Surrogate-model predictions

We ran estimated r2SCAN on the +1 state of P_i in 4H-SiC and found that its diffusion barrier is 1.73 eV.